amorphous La55Al26Sr19 oxynitride with 16% N by ML-r2SCAN with HSE06's shift (remark: a learned potential made the glass; this method failed a lab check) → estimated Tauc optical gap 3.5 eV
amorphous Mn60Te20Ta20 oxide by ML-r2SCAN with HSE06's shift (remark: a learned potential made the glass; this method failed a lab check) → estimated Tauc optical gap 3.7 eV
amorphous 83.4ZrO2-7Al2O3-9.6HfO2 (mol%) by ML-r2SCAN with HSE06's shift (remark: a learned potential made the glass; this method failed a lab check) → estimated Tauc optical gap 5.2 eV
amorphous 79.8SiO2-16.6TiO2-3.6Li2O (mol%) by ML-r2SCAN with HSE06's shift (remark: a learned potential made the glass; this method failed a lab check) → estimated Tauc optical gap 4.9 eV
amorphous 66.7HfO2-25.8ZnO-7.5Nb2O5 (mol%) by ML-r2SCAN with HSE06's shift (remark: a learned potential made the glass; this method failed a lab check) → estimated Tauc optical gap 4.4 eV
amorphous 57.3ZnO-38.5MgO-4.2Sc2O3 (mol%) by ML-r2SCAN with HSE06's shift (remark: a learned potential made the glass; this method failed a lab check) → estimated Tauc optical gap 3.0 eV
amorphous Ge29Si32Te39 by ML-r2SCAN with HSE06's shift (remark: a learned potential made the glass; this method failed a lab check) → estimated Tauc optical gap 0.7 eV
amorphous Ge15Se54Ga31 by ML-r2SCAN with HSE06's shift (remark: a learned potential made the glass; this method failed a lab check) → estimated Tauc optical gap 1.6 eV
amorphous Sb37Ge15Se48 by ML-r2SCAN with HSE06's shift (remark: a learned potential made the glass; this method failed a lab check) → estimated Tauc optical gap 0.8 eV
amorphous Ge30As5Se47Te18 by ML-r2SCAN with HSE06's shift (remark: a learned potential made the glass; this method failed a lab check) → estimated Tauc optical gap 1.1 eV
amorphous Si82B18 oxynitride with 33% N by ML-r2SCAN with HSE06's shift (remark: a learned potential made the glass; this method failed a lab check) → estimated Tauc optical gap 5.4 eV
amorphous 79SiO2-14TiO2-7MgO (mol%) by ML-r2SCAN with HSE06's shift (remark: a learned potential made the glass; this method failed a lab check) → estimated Tauc optical gap 4.7 eV
amorphous Ba68Hf32 oxide by ML-r2SCAN with HSE06's shift (remark: a learned potential made the glass; this method failed a lab check) → estimated Tauc optical gap 4.5 eV
amorphous Ge29P11Se60 by ML-r2SCAN with HSE06's shift (remark: a learned potential made the glass; this method failed a lab check) → estimated Tauc optical gap 1.5 eV
amorphous Nb24Sb9In3Te64 by ML-r2SCAN with HSE06's shift (remark: a learned potential made the glass; this method failed a lab check) → estimated Tauc optical gap 1.0 eV
amorphous Ga61S28Te11 by ML-r2SCAN with HSE06's shift (remark: a learned potential made the glass; this method failed a lab check) → estimated Tauc optical gap 1.0 eV